Estimates for ideal, clean interfaces

| crystal | theory | work of separation [J/m²] |
|---|---|---|
| rock-salt NaH(100) deposited on aragonite-type NdBO3(101) | estimated r2SCAN+rVV10 | 0.56 |
| I4/mcm Zr2Ni(211) on Cmcm HfTe5(021) | estimated r2SCAN+rVV10 | 2.94 |
| tetragonal PrOBr(001) deposited on cubic InSb(100) | estimated r2SCAN+rVV10 | 0.21 |
| tetragonal W2B(001) deposited on cubic Fe(110) | estimated r2SCAN+rVV10 | 5.72 |
| C15 NdPt2(110) deposited on hexagonal LaGa2(0001) | estimated r2SCAN+rVV10 | 3.08 |
| tetragonal Nb21S8(110) deposited on hexagonal Tm(10-10) | estimated r2SCAN+rVV10 | 3.18 |
| cubic ScB12(110) deposited on Chevrel-phase Mo3Te4(10-11) | estimated r2SCAN+rVV10 | 1.36 |
| hexagonal ZnS(10-10) [4H polytype] deposited on trigonal MgCl2(0001) | estimated r2SCAN+rVV10 | 0.17 |
| orthorhombic ZrPtGe(101) deposited on cubic YPd3(100) | estimated r2SCAN+rVV10 | 3.3 |
| R-3m Ti8C5(0001) on Fd-3m Ti2C(111) | estimated r2SCAN+rVV10 | 6.51 |
| hexagonal BN(0001) deposited on rhombohedral CaCO3(0001) | estimated r2SCAN+rVV10 | 0.29 |
| fcc Au(111) deposited on trigonal Ag2F(10-10) | estimated r2SCAN+rVV10 | 1.45 |